ML-r2SCAN+rVV10 predicts that amorphous Hf60Fe27Si13 oxide (remark: a learned potential made the glass) has a Young's modulus of 122 GPa.
ML-r2SCAN+rVV10 gives Se42La30Ge28 glass (remark: a learned potential made the glass) a Young's modulus of 44.6 GPa.
ML-r2SCAN+rVV10 gives C64F36 glass (1.944 g/cm3) (remark: a learned potential made the glass) a Young's modulus of 100 GPa.
ML-r²SCAN gives amorphous Fe87W13 (remark: a learned potential made the glass; the modulus is about 15% above a fully relaxed glass's) a Young's modulus of 158 GPa.
ML-r2SCAN+rVV10 predicts that N glass (2.729 g/cm3) (remark: a learned potential made the glass) has a Young's modulus of 261 GPa.
ML-r2SCAN+rVV10 gives Li2O-doped SiO2 glass (4.2 mol% Li2O) (remark: a learned potential made the glass) a Young's modulus of 69 GPa.
ML-r²SCAN predicts that glassy Ni53Au35Ti12 (remark: a learned potential made the glass; the modulus is about 15% above a fully relaxed glass's) has a Young's modulus of 89 GPa.
ML-r2SCAN+rVV10 predicts that ZrO2/Ta2O5-doped SnO2 glass (9.2 mol% ZrO2 and 2 mol% Ta2O5) (remark: a learned potential made the glass) has a Young's modulus of 128 GPa.
ML-r2SCAN+rVV10 predicts that GeO2-SnO2-ZnO-MgO glass (29 mol% SnO2, 19 mol% ZnO and 15 mol% MgO, balance GeO2) (remark: a learned potential made the glass) has a Young's modulus of 99 GPa.
ML-r2SCAN+rVV10 gives amorphous Sb45Zr38Ge17 oxide (remark: a learned potential made the glass) a Young's modulus of 92 GPa.
ML-r2SCAN+rVV10 gives amorphous B58H29N13 at 2.226 g/cm³ (remark: a learned potential made the glass) a Young's modulus of 269 GPa.
ML-r2SCAN+rVV10 gives amorphous Ge11As14Te75 (remark: a learned potential made the glass) a Young's modulus of 19.1 GPa.